Approximate values from a learned model for real and hypothetical materials (not calculations).

Q: What does ML-r2SCAN meta-GGA give for MgZnGa6 in P4/mmm?
A: The universal elastic anisotropy index is 2.83.